tetragonal AgHg2AlS4 [I-42m, No. 121], interstitial Ag diffusion, ion charge: 1, path: the easiest | ML-r2SCAN on a learned potential's paths | diffusion barrier 0.16 eV